Estimates, from a fitted model

For each compound: ML-estimated energy gap [electron volts]; ML-estimated volume per atom [Å³]; ML-estimated maximum zone-centre phonon frequency [wavenumbers]; ML-estimated formation energy [eV/atom]; ML-estimated Debye θ [K]
F9KLi2Yb2 is 5.18 12.81 587 -3.82 351
Pb2Ge0.06Sn0.94SbO6.5 is 3.18 13.90 772 -1.57 314
Hg2ICl7 is 2.94 28.6 352 -0.52 118
La3AgSn0.5Ge0.5S7 is 2.47 23.2 412 -1.73 272
B2CaGeO6 is 6.10 9.98 1249 -2.70 665
CuGa5S8 is 2.57 20.5 397 -0.89 323
CaCuGdSe3 is 1.99 23.4 213 -1.71 231
Ge2H3O12Sc3Zn2 is 4.98 10.88 1760 -2.45 504
I-42m CdNi2GeSe4 is 0.93 21.5 274 -0.40 221
In0.92Al0.08GaSb2 is 0.44 30.9 283 -0.17 233
KBi0.1Sb0.9S2 is 1.68 28.2 338 -0.79 185
Gd3.7Sc0.3O6 is 5.53 15.39 612 -3.79 388
Br22Ge4Rb6Te3 is 2.09 34.4 255 -1.09 130
Al2Cl8Na2S3Sb2 is 2.96 27.0 484 -1.36 188
Ca3B2S6 is 3.35 21.5 894 -1.53 342
LiIn5S8 is 2.16 22.0 380 -0.85 257
Ba3In2SnTe8 is 0.97 36.5 203 -1.09 152
I4/mcm Ba3BrInS4 is 3.38 28.7 333 -2.03 217
Al2Cd3Te6 is 2.09 32.2 312 -0.55 167
Pbcm As2Cl3S9Tb5 is 2.41 23.2 388 -1.76 252
GeSc4Se10Zn2 is 1.45 23.1 314 -1.37 260
Cl2N6Rb is 4.60 20.8 1727 -0.24 162
Bi2Te2.6O0.4 is 0.26 31.4 232 -0.26 157
AgCdP is 0.51 19.31 243 -0.11 234